Estimated by a model fitted to DFT

The -1 state of Re_Zr with a neighbouring V_Zr in tetragonal ZrO2 was studied in ML-HSE06, where its activation energy for migration equals 3.69 eV.
Vanadium migration by the vacancy mechanism in C in Fd-3m (diamond-cubic, on C's site, paired with a vacancy of C, charge -2) was studied in ML-predicted DFT-HSE06, where its migration barrier equals 6.76 eV.